* Co₈BiSbIr₁₄ (space group Pm, No. 6): ML-DFT (r2SCAN) resistivity–mean free path product along the worst axis 39.9 ×10⁻¹⁶ Ω m²
* Mg12Ga16AgAu3 (space group Immm): ML-DFT (r2SCAN) resistivity–mean free path product along the worst axis 20.9 ×10⁻¹⁶ Ω m²